Calculated results with some random noise added

With approximate HSE06, we obtain for the first-neighbour pair formed by the C_Al substitutional defect and the C_Al substitutional defect in α-Al2O3 a binding energy (positive if they attract) (C_Al(+2) + C_Al(+2) → C_Al–C_Al(+4)) of 0.8 eV.
Calculations on the 1NN complex of P substituting for Si with a single Sc atom replacing Si in 4H-SiC with approximate HSE06 yield a binding energy of the pair in charge state 0 of 0.69 eV.